Learned estimates of DFT results for known or invented materials (not first-principles results).

- Cs3IO5 in P4/nmm, no. 129: ML-HSE06 estimated band gap 3.41 eV
- SrCa2SbO6 in P1, no. 1: ML-HSE06 estimated band gap 1.72 eV
- RbCoTi2O6 in Cmcm, no. 63: ML-HSE06 estimated band gap 4.12 eV
- HfVO3 in Cmcm, no. 63: ML-HSE06 estimated band gap 2.61 eV
- Hg2Se in P-3m1: ML-HSE06 estimated band gap 0.00 eV
- Dy2O3 in P42/nmc: ML-HSE06 (remark: 4f levels left out) estimated band gap 5.01 eV
- SrAcZnO2(AsO4) in Pnma, no. 62: ML-HSE06 estimated band gap 3.99 eV
- SrSc4Ge3O13 in P6_3, no. 173: ML-HSE06 estimated band gap 5.79 eV
- Ba4As2IBr in P2/m: ML-HSE06 estimated band gap 1.69 eV
- La2SiPd3Sb4 in P-4m2, no. 115: ML-HSE06 estimated band gap 0.00 eV
- NaMnI3 in Cmc2_1, no. 36: ML-HSE06 estimated band gap 4.07 eV
- rubidium acetylide in P-62m, no. 189: ML-HSE06 estimated band gap 4.40 eV
- LuYZnSnO6 in P21: an ML model of an optimally tuned hybrid with spin-orbit coupling estimated band gap 5.59 eV
- Cs2KErBr6 in Fm-3m: ML-HSE06 (remark: 4f levels left out) estimated band gap 5.73 eV
- Sn24Cd7CoSe32 in Cm, no. 8: ML-HSE06 estimated band gap 0.73 eV
- Ba3C5S in I-42d, no. 122: ML-HSE06 estimated band gap 2.52 eV